* amorphous Ca45Al32Ta23 oxide: ML-r2SCAN+rVV10 (remark: a learned potential made the glass) average distance between bonded atoms 2.15 angstrom
* Sn–Ga–Zn–O glass (23.1 at.% Sn, 11.4 at.% Ga, 1.1 at.% Zn and 64.4 at.% O): ML-r2SCAN+rVV10 (remark: a learned potential made the glass) average distance between bonded atoms 2.02 angstrom
* glassy N38As23Se39: ML-r2SCAN+rVV10 (remark: a learned potential made the glass) average distance between bonded atoms 2.30 angstrom
* amorphous Si75Al25 oxynitride with 38% N: ML-r2SCAN+rVV10 (remark: a learned potential made the glass) average distance between bonded atoms 1.72 angstrom
* P–B–O glass (19.4 at.% P, 12.9 at.% B and 67.7 at.% O): ML-r2SCAN+rVV10 (remark: a learned potential made the glass) average distance between bonded atoms 1.52 angstrom
* CoHfB glass (atomic ratio Co:Hf:B = 59:17:24): ML-r²SCAN (remark: a learned potential made the glass) average distance between bonded atoms 2.49 angstrom
* Ti–Zn–Ba–Si–O glass (17 at.% Ti, 8.9 at.% Zn, 6.9 at.% Ba, 5.8 at.% Si and 61.4 at.% O): ML-r2SCAN+rVV10 (remark: a learned potential made the glass) average distance between bonded atoms 2.15 angstrom
* GaGeTe glass (atomic ratio Ga:Ge:Te = 17:22:61): ML-r2SCAN+rVV10 (remark: a learned potential made the glass) average distance between bonded atoms 2.67 angstrom